Estimates for ideal, clean interfaces

Ti$_3$Se$_4$(10$\bar{1}$0) (P6$_3$/m)/InGaAs$_2$(100) (P$\bar{4}$m2) [zincblende (110)] stack by estimated r²SCAN+rVV10 (remark: this method failed a lab check: work of separation) → W$_{sep}$ 0.96 J/m^2
LiI(100) (Fm$\bar{3}$m)/FeSi(100) (P2$_1$3) stack by estimated r²SCAN+rVV10 → W$_{sep}$ 0.93 J/m^2
Cu(110) (Fm$\bar{3}$m)/AgInSe$_2$(101) (I$\bar{4}$2d) stack by estimated r²SCAN+rVV10 (remark: this method failed a lab check: work of separation) → W$_{sep}$ 1.62 J/m^2
La$_2$SiO$_5$($\bar{1}$01)–La(001) interface by estimated r²SCAN+rVV10 (remark: this method failed a lab check: a work of adhesion's change between two substrates) → W$_{sep}$ 1.08 J/m^2
Ti-ended Ti$_2$GaC(0001)–Ce(001) interface by estimated r²SCAN+rVV10 (remark: this method has passed no lab check, and failed one on pairs that react) → W$_{sep}$ 2.97 J/m^2
Pm-3m Sr3SnO(100) on P63/mmc Ti(0001) by estimated r²SCAN+rVV10 → W$_{sep}$ 2.02 J/m^2
TbTe(100) (Fm$\bar{3}$m)/NbB$_2$(10$\bar{1}$1) (P6/mmm) stack by estimated r²SCAN+rVV10 → W$_{sep}$ 1.49 J/m^2
NiSi$_2$(111) (Fm$\bar{3}$m)/Ni$_2$Si(001) (Pnma) stack by estimated r²SCAN+rVV10 → W$_{sep}$ 2.92 J/m^2
BaAl$_2$O$_4$(0001) (P6$_3$22)/MgAl$_2$C$_2$(0001) (P$\bar{3}$m1) stack by estimated r²SCAN+rVV10 → W$_{sep}$ 1.72 J/m^2
Mn$_5$Ge$_3$(10$\bar{1}$0) (P6$_3$/mcm)/PdAs$_2$(110) (Pa$\bar{3}$) stack by estimated r²SCAN+rVV10 → W$_{sep}$ 1.88 J/m^2
Pnma PtGe(001) on P42/mnm Ti2N(111) by estimated r²SCAN+rVV10 → W$_{sep}$ 3.17 J/m^2
ZrB$_2$(0001) (P6/mmm)/YPt$_2$(111) (Fd$\bar{3}$m) stack by estimated r²SCAN+rVV10 → W$_{sep}$ 4.95 J/m^2
Ti$_2$AlN(0001) (P6$_3$/mmc)/ScPd$_3$(111) (Pm$\bar{3}$m) stack by estimated r²SCAN+rVV10 → W$_{sep}$ 4.21 J/m^2
W$_2$B(101) (I4/mcm)/Nb$_5$Se$_4$(110) (I4/m) stack by estimated r²SCAN+rVV10 → W$_{sep}$ 2.49 J/m^2
NdGa$_2$(10$\bar{1}$1) (P6/mmm)/SrHfO$_3$(001) (Pnma) stack by estimated r²SCAN+rVV10 (remark: this method failed a lab check: work of separation) → W$_{sep}$ 1.66 J/m^2
TbTe(100) (Fm$\bar{3}$m)/Nb$_3$B$_4$(001) (Immm) stack by estimated r²SCAN+rVV10 → W$_{sep}$ 2 J/m^2
Ta-ended tungsten carbide-structured TaN(10$\bar{1}$1)–AgMg(110) interface by estimated r²SCAN+rVV10 (remark: this method has passed no lab check, and failed one on pairs that react) → W$_{sep}$ 2.77 J/m^2
Pm-3n Nb3Pt(110) on Fm-3m ThGe(100) by estimated r²SCAN+rVV10 → W$_{sep}$ 3.11 J/m^2
AlInAs$_2$(100) (P$\bar{4}$m2) [zincblende (110)]/CdSe(110) (F$\bar{4}$3m) stack by estimated r²SCAN+rVV10 → W$_{sep}$ 1.36 J/m^2
MoSi$_2$(101) (I4/mmm)/SrGa$_4$(103) (I4/mmm) stack by estimated r²SCAN+rVV10 → W$_{sep}$ 2.03 J/m^2
Ni(110) (Fm$\bar{3}$m)/WTe$_2$(001) (Pmn2$_1$) stack by estimated r²SCAN+rVV10 → W$_{sep}$ 1.71 J/m^2
AlAs(111)A (F$\bar{4}$3m)/CaCd$_2$Sb$_2$(0001) (P$\bar{3}$m1) stack by estimated r²SCAN+rVV10 → W$_{sep}$ 0.94 J/m^2
YGa$_2$(0001) (P6/mmm)/Y$_5$Si$_3$(0001) (P6$_3$/mcm) stack by estimated r²SCAN+rVV10 → W$_{sep}$ 2.24 J/m^2
NbIr$_3$(100) (Pm$\bar{3}$m)/HfSe$_2$(0001) (P$\bar{3}$m1) stack by estimated r²SCAN+rVV10 (remark: this method failed a lab check: work of separation) → W$_{sep}$ 1.41 J/m^2